Neural-network predictions for possibly hypothetical materials (not first-principles results).

[ML-r²SCAN+rVV10] orthorhombic ZrPtGe(001)/tetragonal HfO2(001) junction (remark: this method failed a lab check): work of separation = 1.81 J/m²
[ML-r²SCAN+rVV10] rhombohedral Bi3Se4(0001)/tetragonal Mo5Ge3(110) junction (remark: this method failed a lab check): work of separation = 1.99 J/m²
[ML-r²SCAN+rVV10] scheelite-type ZrGeO4(001)/rhombohedral Ba2NF(0001) junction (remark: this method failed a lab check): work of separation = 0.89 J/m²
[ML-r²SCAN+rVV10] Fm-3m ScSb(100) on P21/c La2SiO5(010) (remark: this method failed a lab check): work of separation = 0.83 J/m²